Machine-learning estimates, not calculations

compound	functional	remark	work of separation [J/m²]
cubic CsHgF3(100)/rhombohedral CdCl2(0001) interface	ML-predicted r2SCAN+rVV10	-	0.3
Mo(110)/SiO2(001) (α-cristobalite type) interface	ML-predicted r2SCAN+rVV10	this method failed a lab check: a work of adhesion's change between two substrates	2.4